Surrogate-model predictions

Task: estimate the ML-estimated r2SCAN+rVV10 result for P6422 TaSi2(10-10) on P-3m1 Pr2O2S(01-11) (remark: this method failed a lab check: work of separation).
Answer: work of separation per unit area 1.54 J/m^2

Q: What does ML-estimated r2SCAN+rVV10 give for NaO(10-10) [P-62m] on Mg2Si(110) [Fm-3m]?
A: The work of separation per unit area is 1.4 J/m^2.

Q: What does ML-estimated r2SCAN+rVV10 give for PtS(110) [P42/mmc] on ZnFe2O4(111) [Fd-3m]?
A: The work of separation per unit area is 1.4 J/m^2.

Q: What does ML-estimated r2SCAN+rVV10 give for Al(110) [Fm-3m] on Mo5Si3(110) [I4/mcm]?
A: The work of separation per unit area is 3.25 J/m^2.

Task: estimate the ML-estimated r2SCAN+rVV10 result for Sc3InN(100) [Pm-3m] on NdOCl(001) [P4/nmm] (remark: this method failed a lab check: work of separation).
Answer: work of separation per unit area 0.65 J/m^2

Task: estimate the ML-estimated r2SCAN+rVV10 result for Pbcn V2C(110) on Pm-3m LuPd(100).
Answer: work of separation per unit area 3.69 J/m^2

Q: What does ML-estimated r2SCAN+rVV10 give for Pt2Si(100) [I4/mmm] on Cu2S(101) [P43212] (remark: this method failed a lab check: work of separation)?
A: The work of separation per unit area is 1.82 J/m^2.

Task: estimate the ML-estimated r2SCAN+rVV10 result for Ra(100) [Im-3m] on PrCd(100) [Pm-3m].
Answer: work of separation per unit area 1.15 J/m^2

Q: What does ML-estimated r2SCAN+rVV10 give for NbTe2(10-1) [C2/m] on Pd4S(001) [P-421c]?
A: The work of separation per unit area is 1.66 J/m^2.

Task: estimate the ML-estimated r2SCAN+rVV10 result for LiPd(0001) [P-6m2] on ZnTe(111)A [F-43m] (remark: this method failed a lab check: work of separation).
Answer: work of separation per unit area 1.08 J/m^2

Q: What does ML-estimated r2SCAN+rVV10 give for Ti2N(111) [P42/mnm] on RbHoO2(10-11) [R-3m] (remark: this method failed a lab check: work of separation)?
A: The work of separation per unit area is 0.91 J/m^2.

Q: What does ML-estimated r2SCAN+rVV10 give for MoP(10-11) [P-6m2] on ScAl3(100) [Pm-3m]?
A: The work of separation per unit area is 3.45 J/m^2.